ML estimates for real and hypothetical materials (not calculations):

Sc₆MoO₁₂(0001) surface (#148) by ML-r2SCAN => ionisation energy 6.9 eV
CaBeSiO4 (Cmcm), (311) surface by ML-r2SCAN => ionisation energy 6.3 eV